Estimates, from a fitted model

Each compound, then its ML-estimated thermal conductivity κ [W/(m K)]
Pd<sub>0.9525</sub>Co<sub>0.0475</sub> intermetallic: 60
praseodymium gallium oxide Pr<sub>3</sub>Ga<sub>5</sub>O<sub>12</sub> (Ia-3d): 6.9
zirconium nickel bromide Zr<sub>2</sub>NiBr<sub>2</sub>: 2.61
Dy<sub>3</sub>O<sub>7</sub>Sb: 1.73
La4ZnO7: 2.18
zinc magnesium oxide Zn<sub>0.2</sub>Mg<sub>0.8</sub>O: 9.6
silver lanthanum hafnium oxide AgLaHf<sub>2</sub>O<sub>6</sub> (R-3c): 1.69
CrBi<sub>2</sub> intermetallic: 5.4
MnLi2Se2 (I4/mmm): 2.47
Mo(ClO)2: 2.12
strontium indium telluride SrIn<sub>8</sub>Te<sub>13</sub>: 0.60
AlGe<sub>2</sub>KO<sub>6</sub>: 3.65
Ba2Lu2O5: 1.90
ordered Ca0.5Ba0.5SiO3: 2.00
AsCeOS<sub>2</sub>: 1.03
Cl<sub>4</sub>Cs<sub>2</sub>I<sub>2</sub>Sn: 0.51